About these data: all values are estimated by a machine-learned model of the named method and are neither calculated nor measured. Some random noise has been added.

ML-predicted r²SCAN dopant segregation energy for an interstitial C atom at the interface of BaSi6 on Si(001) (remark: an idealized interface): -2.2 eV.
This section concerns the WSi2/Si(001) interface with a substitutional S atom (remark: an idealized interface), whose dopant segregation energy (positive if the dopant prefers the semiconductor interior to every interface site) in ML-predicted r²SCAN is -2.4 eV.
[ML-predicted r²SCAN] The dopant segregation energy (positive if the dopant prefers the semiconductor interior to every interface site) for Ti at an interstitial site in the interfacial region of ScSb/Si(001) (remark: an idealized interface) is -1.47 eV.
The solute segregation energy (energy with the dopant at its preferred interface site less that with it in the semiconductor) that ML-predicted r²SCAN assigns to Te at a site normally held by Si at the TiIr (relaxed from COD 1523519)/Si(001) interface (remark: an idealized interface) is about -1.23 eV.
We consider Bi at a site normally held by Ge located at the Ge(111)/Au (fcc) boundary (remark: an idealized interface), for which the ML-predicted r²SCAN segregation energy (dopant energy at the best interface site minus that inside the semiconductor) is -1.39 eV.
The dopant segregation energy for Mn at an interstitial site at the plane of contact between AuSn and Si(110) (remark: an idealized interface), according to ML-predicted r²SCAN, is -1.48 eV.
For a single Pd interstitial sitting between the ScRh film and the SiGe(110) surface (remark: an idealized interface), the segregation energy (final minus initial energy as the dopant leaves the semiconductor interior for the best interface site) expected from ML-predicted r²SCAN is -1.0 eV.
In ML-predicted r²SCAN, the interface segregation energy (referenced to the dopant inside the semiconductor, negative if the best interface site attracts it) associated with the Bi_Si substitutional defect at the plane of contact between Rh2Si (Co2Si type) and Si(111) (remark: an idealized interface) is -0.9 eV.
If you need the segregation energy (final minus initial energy as the dopant leaves the semiconductor interior for the best interface site) for the Au interstitial at the buried interface of HfSi (FeB type)-covered SiGe(110) (remark: an idealized interface), ML-predicted r²SCAN gives -2.6 eV.
Evaluating the interfacial segregation energy for a single Ga atom replacing Si at the interface of TiGa3 (relaxed from COD 1533859) on Si(001) (remark: an idealized interface) with ML-predicted r²SCAN gives about -1.1 eV.
For the interface segregation energy for interstitial Ti at the interface between GdSi (FeB type) and Ge(001) (remark: an idealized interface), the ML-predicted r²SCAN value is about -2.76 eV.
Note that the ML-predicted r²SCAN dopant segregation energy for a single Bi atom replacing Si located at the Si(111)/ScZn12 boundary (remark: an idealized interface) is -1.1 eV.
In ML-predicted r²SCAN, the dopant segregation energy (best interface site relative to the semiconductor interior, negative if the interface is preferred) associated with an interface between Ba0.8La0.2O1.1 and Si(001) containing the Fe_i defect (remark: an idealized interface; a learned potential made the glass) is 0.2 eV.
System: Mg on the Ge sublattice at the plane of contact between CoSi2 and Ge(111) (remark: an idealized interface); functional: ML-predicted r²SCAN; segregation energy (dopant energy at the best interface site minus that inside the semiconductor): -0.5 eV.
ML-predicted r²SCAN | one Bi atom in place of a host Si atom at the junction of Pt3Si and SiGe(001) (remark: an idealized interface) | best-site segregation energy (interface minus semiconductor interior) | -0.9 eV
Based on ML-predicted r²SCAN, the interfacial segregation energy for P at a site normally held by Si at the buried interface of Ir-covered Si(111) (remark: an idealized interface) is estimated at -1.0 eV.
Checked the ML-predicted r²SCAN interfacial dopant segregation energy for substitutional Bi on the Si site located at the Si(110)/YZn3 boundary (remark: an idealized interface) and got -1.5 eV.
